ML-r2SCAN+D3 gives amorphous Ge30Sb8Te62 (remark: a learned potential made the glass) a per-atom formation energy of 0.04 eV/atom.
ML-DFT-r2SCAN gives glassy Si0.831N0.169:H (17 at.% H, 2.334 g/cc) (remark: a learned potential made the glass) a dielectric constant κ (static) of 14.1.
ML-r2SCAN+rVV10 gives C22H16S2O8 (space group P-1) a formation energy from the elements of -0.25 eV/atom.
ML-DFT-r2SCAN predicts that Ta14AlZn (space group Cmmm) has a predicted VBM–CBM gap of 0.00 eV.